Surrogate-model predictions

TaNi2 (112)/Bi2Te2Se (0001) by ML-r2SCAN+rVV10 (remark: this method failed a lab check: work of separation) -> interfacial work of separation 1.67 J/m^2